Surrogate-model predictions

Formula, Space group, System, Functional, Remark, Result
α-quartz silica, -, substitutional Sn impurity at the Si site neighboring vanadium in an interstitial position, estimated HSE, -, "E_bind ((Sn_Si-vanadiumᵢ) (q = +1) formed from Sn_Si (q = 0) + vanadiumᵢ (q = +1), isolated defects minus complex) 0.97 eV"
monoclinic hafnium oxide, "P2₁/c, #14", substitutional As impurity at the O site neighboring a substitutional Nb impurity at the Hf site, ML-predicted HSE, shallow levels aren't counted, acceptor level (-1/0) above E_v 4.16 eV
bixbyite indium oxide, "Ia-3, #206", substitutional Al impurity at the In site neighboring a substitutional P impurity at the O site, ML-HSE, -, "E_bind (neutral defects, isolated defects minus complex) 0.49 eV"
zincblende boron arsenide, "F-43m, #216", "Ti interstitial migration, +2 charge state", ML-predicted r²SCAN, -, migration barrier 1.78 eV
rhombohedral yttrium oxyfluoride, "R-3m, #166", "S interstitial migration, neutral", surrogate r²SCAN, -, migration barrier 1.38 eV
wurtzite aluminum nitride, "P6₃mc, #186", substitutional Se impurity at the N site neighboring a substitutional Zr impurity at the Al site, ML-predicted HSE, -, "E_bind ((Se_N-Zr_Al) (q = +1) formed from Se_N (q = +1) + Zr_Al (q = 0), isolated defects minus complex) 0.41 eV"
θ-alumina, -, substitutional Si impurity at the Al site neighboring Mn in an interstitial position, ML-predicted HSE, shallow levels aren't counted, acceptor level (-1/0) above E_v 6.03 eV
wurtzite gallium nitride, -, substitutional Hf impurity at the Ga site neighboring Na in an interstitial position, ML-HSE, -, "E_bind (neutral defects, isolated defects minus complex) -0.38 eV"
c-boron nitride, -, substitutional Sc impurity at the B site neighboring H in an interstitial position, ML-HSE, shallow levels aren't counted, transition level (-1/+1) above E_v 4.06 eV
zincblende gallium phosphide, -, antisite P on the Ga sublattice neighboring a vacant Ga site, ML-predicted HSE, -, "E_bind (Fermi energy at the valence band edge, isolated defects minus complex) 0.68 eV"
diamond cubic silicon, -, substitutional Sb neighboring vanadium in an interstitial position, ML-predicted HSE, -, "E_bind ((Sb_Si-vanadiumᵢ) (q = +2) formed from Sb_Si (q = +1) + vanadiumᵢ (q = +1), isolated defects minus complex) -0.2 eV"
4H-silicon carbide, "P6₃mc, #186", substitutional Sb impurity at the C site neighboring Be in an interstitial position, ML-HSE, shallow levels aren't counted, transition level (+1/+3) above E_v 1.44 eV
monoclinic gallium oxide, -, substitutional Ti impurity at the Ga site neighboring N in an interstitial position, ML-predicted HSE, -, "E_bind ((Ti_Ga-Nᵢ) (q = +2) formed from Ti_Ga (q = +1) + Nᵢ (q = +1), isolated defects minus complex) -0.31 eV"
anatase TiO2, I41/amd, Ca on Ti's site next to Y on Ti's site, estimated HSE, shallow levels aren't counted, donor level (0/+1) above E_v 0.96 eV
2H-tungsten diselenide, "P6₃/mmc, #194", vacant W site neighboring F in an interstitial position, ML-predicted HSE, -, "E_bind ((Va_W-Fᵢ) (q = 0) formed from Va_W (q = 0) + Fᵢ (q = -1) + h⁺, isolated defects minus complex) 0.96 eV"
CuAu-I ordered In₀.₅Ga₀.₅As, "P-4m2, #115", "substitutional Nb impurity at the Ga site neighboring a substitutional Ti impurity at the In site, long-range-ordered alloy", ML-HSE, -, "E_bind (Fermi energy at mid-gap, isolated defects minus complex) 0.03 eV"